Surrogate-model predictions

Calculations on the indium-vacancy pair (In_Hf–Vac_Hf) in o-hafnium(IV) oxide (Pca2₁) with surrogate hybrid DFT (HSE06) yield a binding energy (positive if they attract) (In_Hf(0) + v_Hf(0) → In_Hf–v_Hf(0)) of 0.81 eV.